Machine-learning estimates, not calculations

| Formula | Space group | Case | Theory | Remark | Result |
|---|---|---|---|---|---|
| baddeleyite (zirconium dioxide) | - | copper–oxygen complex (Cuᵢ–Oᵢ) | surrogate HSE06 | shallow levels aren't counted | transition level ε(0/+2) measured from the VBM 1.95 eV |
| zinc-blende SiGe | F-43m | C on Ge's site next to interstitial F, an ordered alloy | ML-HSE06 | shallow levels aren't counted | transition level ε(-1/+1) measured from the VBM 0.53 eV |
| h-boron nitride | - | sulfur–tungsten complex (S_{N}–W_{B}) | ML-estimated HSE06 | shallow levels aren't counted | transition level ε(-1/0) measured from the VBM 5.31 eV |
| 4H-silicon carbide | - | bismuth–fluorine complex (Bi_{C}–F_{C}) | estimated HSE06 | shallow levels aren't counted | transition level ε(+2/+4) measured from the VBM 0.28 eV |
| zincblende gallium(III) phosphide | - | fluorine–lithium complex (F_{P}–Liᵢ) | ML-estimated HSE06 | shallow levels aren't counted | transition level ε(+1/+2) measured from the VBM 0.53 eV |
| CaF2 | Fm-3m | Ti on Ca's site next to interstitial F | ML-predicted HSE06 | shallow levels aren't counted | transition level ε(+1/+2) measured from the VBM 0.61 eV |
| wurtzite AlN | P63mc | Hf on Al's site next to Sn on Al's site | estimated HSE06 | shallow levels aren't counted | transition level ε(0/+2) measured from the VBM 3.67 eV |
| 2H-molybdenum disulphide | P6₃/mmc | boron–zirconium complex (B_{Mo}–Zr_{Mo}) | ML-estimated HSE06 | shallow levels aren't counted | transition level ε(-3/-2) measured from the VBM 1.1 eV |
| 2H-tungsten diselenide | - | calcium–copper complex (Ca_{W}–Cuᵢ) | ML-HSE06 | shallow levels aren't counted | transition level ε(-2/-1) measured from the VBM 0.79 eV |
| m-hafnia | - | carbon–tungsten complex (C_{O}–W_{Hf}) | surrogate HSE06 | shallow levels aren't counted | transition level ε(+6/+8) measured from the VBM 1.33 eV |
| ordered Hf₀.₅Zr₀.₅O₂ | Pc | tantalum–tungsten complex (Ta_{Hf}–W_{Hf}), ordered alloy phase | ML-estimated HSE06 | shallow levels aren't counted | transition level ε(-1/0) measured from the VBM 4.63 eV |
| hafnium orthosilicate | I4₁/amd | boron–magnesium complex (B_{Hf}–Mg_{Si}) | surrogate HSE06 | shallow levels aren't counted | transition level ε(+1/+2) measured from the VBM 0.31 eV |